{"compound": "As1 P1 Pd2", "space_group": "P21/c", "method": "ML-r²SCAN", "predicted band gap [eV]": 0.00}
{"compound": "Ga2 O5 Si1", "space_group": "Cmcm", "method": "ML-r²SCAN", "predicted band gap [eV]": 4.30}